Machine-learning estimates, not calculations

C on Ga's site next to N on O's site in beta-Ga2O3 (C2/m) was studied in ML-HSE, where its binding energy E_b for neutral defects (energy released on pairing) equals 3.09 eV. A pair made of Ca substituting for Ga and Fe at an interstitial site in zincblende gallium monoarsenide (#216) was studied in ML-predicted HSE, where its binding energy E_b for Ca_Ga⁻¹ + Fe_i⁰ ⇌ (Ca_Ga–Fe_i)⁻¹ (energy released on pairing) equals 0.18 eV. A pair made of B substituting for Zn and a Zn vacancy in zincblende zinc monosulfide was studied in surrogate HSE, where its binding energy E_b for neutral defects (energy released on pairing) equals 3.13 eV. A pair made of B substituting for Si and Li at an interstitial site in 4H-carborundum (#186) was studied in ML-predicted HSE, where its binding energy E_b for neutral defects (energy released on pairing) equals 4.13 eV. Within ML-predicted HSE, a pair made of Ga substituting for Hf and Cu at an interstitial site in HfZrO4 (hafnium zirconate) (#7) (an ordered alloy) is found to have a binding energy E_b for Ga_Hf⁻¹ + Cu_i⁻¹ ⇌ (Ga_Hf–Cu_i)⁻² (energy released on pairing) of 0.6 eV. Within ML-estimated HSE, a pair made of Ge substituting for Mg and N at an interstitial site in B1 magnesium monoxide is found to have a binding energy E_b for Ge_Mg⁰ + N_i⁻¹ ⇌ (Ge_Mg–N_i)⁻¹ (energy released on pairing) of 0.97 eV. Within ML-HSE, a pair made of Ga substituting for Si and H at an interstitial site in alpha-quartz silicon(IV) oxide (#154) is found to have a binding energy E_b for Ga_Si⁻¹ + H_i⁺¹ ⇌ (Ga_Si–H_i)⁰ (energy released on pairing) of 1.81 eV. Within ML-predicted HSE, Si on Hf's site next to interstitial Ni in HfO2 (Pca21) is found to have a binding energy E_b for neutral defects (energy released on pairing) of 1.31 eV. A pair made of Ti at a substitutional site and H at an interstitial site in c-elemental silicon was studied in ML-HSE, where its binding energy E_b for Ti_Si⁰ + H_i⁻¹ ⇌ (Ti_Si–H_i)⁻¹ (energy released on pairing) equals 0.6 eV. Within estimated HSE, a pair made of N substituting for P and Sr substituting for In in zincblende indium monophosphide (#216) is found to have a binding energy E_b for N_P⁰ + Sr_In⁺¹ ⇌ (N_P–Sr_In)⁺¹ (energy released on pairing) of 0.63 eV. Bi on Ge's site next to Zn on Ge's site in diamond-cubic Ge (Fd-3m) was studied in ML-estimated HSE, where its binding energy E_b for Fermi level at the conduction band minimum (energy released on pairing) equals 0.8 eV. A pair made of Li substituting for Al and Sb substituting for Al in wurtzite aluminium nitride was studied in ML-HSE, where its binding energy E_b for Li_Al⁻² + Sb_Al⁺² ⇌ (Li_Al–Sb_Al)⁰ (energy released on pairing) equals 2.25 eV. A pair made of Al substituting for In and an In vacancy in CuAu-type GaInAs2 (an ordered alloy) was studied in ML-HSE, where its binding energy E_b for Fermi level in the middle of the gap (energy released on pairing) equals 0.04 eV. A pair made of I substituting for N and Ta substituting for Si in beta-trisilicon tetranitride (#176) was studied in ML-predicted HSE, where its binding energy E_b for neutral defects (energy released on pairing) equals 1.49 eV. Within ML-estimated HSE, Fe on Mo's site next to P on S's site in 2H-MoS2 (P63/mmc) is found to have a binding energy E_b for neutral defects (energy released on pairing) of 0.15 eV. A pair made of I substituting for Te and Sc substituting for Cd in zincblende cadmium(II) telluride was studied in ML-predicted HSE, where its binding energy E_b for Fermi level at the conduction band minimum (energy released on pairing) equals -0.07 eV.